1. Ba2BiScS5 (space group Cmc2_1, orthorhombic), (010) surface plane: ML-r²SCAN+rVV10 ionisation energy 5.62 eV
2. HfTiO4 (space group P2_1, monoclinic): ML-DFT (r2SCAN) total (electronic + ionic) dielectric constant 33.7
3. PrMnO2 (space group Pnma): ML-DFT (r2SCAN) bulk elastic modulus 122 GPa
4. Zr9Ti3Mo8O40 (space group P2_1/m, monoclinic): ML-r²SCAN+U formation energy per atom -2.98 eV per atom
5. Hf2Ir3Ga (space group C222_1, orthorhombic): ML-DFT (r2SCAN) formation energy per atom -0.92 eV per atom
6. Ni(VO)2(PO4)2 (space group P2_1/c, monoclinic): ML-r²SCAN+U (remark: without LO-TO splitting) highest-frequency Γ mode without LO–TO splitting 1166 1/cm
7. Bi(01-12)/1L-ZrS2: ML-r²SCAN+rVV10 with HSE06 band edges (remark: this method failed a lab check) Schottky barrier to the conduction band 0.29 eV
8. a-MgO0.61N0.26/1L-WS2 interface: ML-r²SCAN with hybrid band edges (remark: a learned potential made the glass; this method failed a lab check) conduction band offset (CBO, Mg1O0.61N0.26 relative to WS2) 1.66 eV
9. PdAs2 on AlGaN2(0001): ML-DFT (r2SCAN) interfacial energy σ 1.77 J m-2
10. Ni(001) on AlN(10−10) (wurtzite structure): ML-r²SCAN+rVV10 with HSE06 band edges Schottky barrier to the conduction band 3.22 eV
11. interface between Rh2Sn and N-terminated diamond(110): ML-r²SCAN with HSE06 band edges (remark: this method failed a lab check) Schottky barrier to the conduction band 2.56 eV
12. interface between VAu2 and diamond(001): ML-r²SCAN with HSE06 band edges (remark: this method failed a lab check) Schottky barrier to the conduction band 4.11 eV
13. Ba7ZnIr8F48 (space group P1, triclinic), (011) surface plane: ML-DFT (r2SCAN) ionisation energy 6.62 eV
14. MgGeBi2 (space group P-4m2), (001) surface: ML-r²SCAN+rVV10 vacuum work function 4.36 eV
15. La3ZnSb4Pd4 (space group P4/mmm, tetragonal), Pd–Zn exchange defect, charge: 0: ML-DFT (r2SCAN) site-exchange energy for two neighboring atoms 0.54 eV
16. orthorhombic KNbO3(010) covered by rhombohedral Sb2Te3(0001): ML-r²SCAN+rVV10 with HSE06 band edges E_v(Sb2Te3) - E_v(KNbO3) 2.65 eV
17. C11H15N5OS2 (space group P-1, triclinic): ML-r²SCAN+rVV10 CBM effective mass 5.5 m_0
18. CsRb3K2Bi2 (space group P3m1, trigonal): ML-r²SCAN+rVV10 estimated band gap 0.23 eV
19. AcGeBO5 (space group P3121), (02-21) surface: ML-r²SCAN+U+rVV10 ionisation energy 6.56 eV
20. Ag3InGa2Se6 (space group I-4, tetragonal), point defect N_Se: an ML model of the study of a defect (r²SCAN+rVV10, against HSE06's band edges) (remark: further charges may be stable) defect formation energy at mid-gap under the most favorable growth conditions 2.83 eV
21. interface between NiGa and GaP(001): ML-DFT (r2SCAN) interfacial energy σ 0.99 J m-2
22. SrTi0.75Sn0.25O3/Y0.5Bi0.5Al0.25Lu0.75O3 heterostructure on a (001) BaHf0.25Ti0.75O3 substrate: an ML model of a dielectric-dependent hybrid + SOC (remark: this method failed a lab check) E_c(Y0.5Bi0.5Al0.25Lu0.75O3) - E_c(SrSn0.25Ti0.75O3) 1.52 eV
23. interface between ScRe2 and GaP(001): ML-DFT (r2SCAN) interfacial energy σ 0.12 J m-2
24. Ba2V (space group Pc, monoclinic): ML-DFT (r2SCAN) rigidity modulus 5.9 GPa
25. Mn3GeSe5 (space group Pmn2_1, orthorhombic): ML-r²SCAN+rVV10 formation energy per atom -0.69 eV per atom
26. PdZnAl (space group Cmcm, orthorhombic), (010) surface plane: an ML model of the study of adsorption in HSE06+D4 (starting from r²SCAN's structures) energy change on carbon adsorption using the HSE06 hybrid functional with Grimme's D4 dispersion 3.94 eV
27. Pm-3m PdCu3(100) on Pbcn MgNb2O6(110): ML-r²SCAN+rVV10 with HSE06 band edges (remark: this method failed a lab check) Schottky barrier to the conduction band 1.39 eV
28. Sr2Ag2CoO2Se2 (space group I4/mmm, tetragonal), (001) surface plane, from the bulk band edges: ML-DFT (r2SCAN) ionisation energy 5.37 eV
29. LaSb/a-HfO2 interface: ML-DFT (r2SCAN) (remark: a learned potential made the glass; this method failed a lab check) effective gate work function φ_m,eff 3.37 eV
30. Cs2NaLiCoO4 (space group P63/m): ML-r²SCAN+U rigidity modulus 16.1 GPa
31. SrAu5 (space group P6/mmm, hexagonal), (10-10) surface plane: ML-r²SCAN+rVV10 vacuum work function 3.66 eV
32. AgCd2InSe4 (space group Cm): ML-r²SCAN+rVV10 direction-averaged phonon thermal conductivity of the isotopically pure crystal at room temperature from the Boltzmann transport equation with r2SCAN 0.76 W/mK